Machine-learning estimates for possibly hypothetical materials (not calculations):

crystal, space group, method, result
Mn8IrPd2, C2/m, ML-r2SCAN, Drude plasma frequency 2.50 eV
Cr₂Ni₉Sn, "P4/mmm, #123", ML-r2SCAN, Drude plasma frequency 2.80 eV
Ag₅Al, "Cmmm, #65", ML-r2SCAN, Drude plasma frequency 8.02 eV
NiAuSi₂, "I-4m2, #119", ML-r2SCAN, Drude plasma frequency 5.63 eV
La₄Mn₂Cu, "P4/nmm, #129", ML-r2SCAN, Drude plasma frequency 2.58 eV
La₂CoSb₃Mo₄, "P-4m2, #115", ML-r2SCAN, Drude plasma frequency 2.29 eV
Co3In2, R-3m, ML-r2SCAN, Drude plasma frequency 4.61 eV
Sc₆PtTe₂, "P-62m, #189", ML-r2SCAN+rVV10, Drude plasma frequency 2.25 eV
La6Bi5Te7, C222, "ML-r2SCAN+rVV10, from the Fermi surface", average plasma frequency 4.11 eV
Y4CuTa3, Imm2, ML-r2SCAN, Drude plasma frequency 2.64 eV
VW2Se4S2, Pm-3m, ML-r2SCAN, Drude plasma frequency 1.32 eV
Zr₃TiRh₄, "P4/mmm, #123", ML-r2SCAN, Drude plasma frequency 4.91 eV
Ca16DyLu3O4, P-31m, ML-r2SCAN, Drude plasma frequency 2.00 eV
BaAuSn2Ga, Imm2, ML-r2SCAN, Drude plasma frequency 4.39 eV
La₃Y₂FeNi₃, "R-3m, #166", "ML-r2SCAN, from the Fermi surface", average plasma frequency 2.56 eV
Ba₂Fe₄CP₃, "Amm2, #38", ML-r2SCAN, Drude plasma frequency 1.42 eV
Fe₂CoIr, "P-3m1, #164", ML-r2SCAN, Drude plasma frequency 5.68 eV
Nb₃Zr₄Sn₄, "Immm, #71", ML-r2SCAN, Drude plasma frequency 2.52 eV
ScAlMgFe, F-43m, ML-r2SCAN, Drude plasma frequency 3.47 eV
Mg₁₀Fe₁₉B₁₆, "I-43m, #217", ML-r2SCAN, Drude plasma frequency 1.62 eV
Nb6W5Mn, Immm, ML-r2SCAN, Drude plasma frequency 4.89 eV
YMg6Ni6, Immm, ML-r2SCAN, Drude plasma frequency 3.65 eV
ThSnSe, "I4/mmm, #139", ML-r2SCAN+rVV10, Drude plasma frequency 4.11 eV
Ga3FeB6Ir6Rh, P1, "ML-r2SCAN, from the Fermi surface", average plasma frequency 2.51 eV
GeCo, "I4mm, #107", ML-r2SCAN, Drude plasma frequency 3.14 eV
Y₈CoAu₂C, "P2/m, #10", ML-r2SCAN, Drude plasma frequency 1.71 eV
La₄ZnIn₁₄Ga₂Ag₃, "Cmcm, #63", ML-r2SCAN, Drude plasma frequency 3.26 eV
FeW₇Se₁₆, "P-6m2, #187", ML-r2SCAN+rVV10, Drude plasma frequency 1.18 eV
Hf4Te3Rh, Pmm2, ML-r2SCAN, Drude plasma frequency 2.66 eV
RuZnGe₄, "I4/mcm, #140", ML-r2SCAN, Drude plasma frequency 2.21 eV
SrRhAl₅, "P-42m, #111", ML-r2SCAN, Drude plasma frequency 4.66 eV
YMn₃Pd₁₂, "P4/mmm, #123", ML-r2SCAN, Drude plasma frequency 3.98 eV